These calculated values have been blurred a little, so none is exact

Crystal & Case & Functional & Remark & Association energy (Fermi energy at the conduction band edge, positive = bound) [eV] \\
\hline
ferroelectric orthorhombic HfO2 & V_{Hf}-V_{O} complex & approximate HSE & v_Hf–v_O(-6) may not be converged; v_Hf(-4) may not be converged; v_Hf can rearrange into a lower defect & -0.13 \\